# Predictions of a model fitted to DFT for known or invented materials (not calculations)

- Zn2Mn3O8 (space group #186): ML-r2SCAN average linear thermal expansivity at T = 300 K 6.2 10⁻⁶/K
- HfNi7As2 (space group I4/mmm), neutral Ni vacancy, Ni-rich: ML-r2SCAN ΔEf 0.39 eV